Surrogate-model predictions

When Fm-3m rubidium chloride (100) on top of Cc Cu<sub>2</sub>SiSe<sub>3</sub>(010) is calculated with ML-estimated r2SCAN+rVV10, the interfacial work of separation is 0.22 J/m^2.
We ran ML-estimated r2SCAN+rVV10 on Im-3m tantalum(100) on top of P2<sub>1</sub>/c lanthanum oxyorthosilicate (100) (remark: this method failed a lab check: work of separation) and found that its interfacial work of separation is 1.67 J/m^2.
When I41/amd TiO2(112) on P-4m2 Ga2AsP(001) [zincblende (100)] is calculated with ML-estimated r2SCAN+rVV10, the interfacial work of separation is 0.87 J/m^2.
We ran ML-estimated r2SCAN+rVV10 on Ccce AuSn<sub>4</sub>(001) on top of Pnma hafnium monosilicide (001) and found that its interfacial work of separation is 1.8 J/m^2.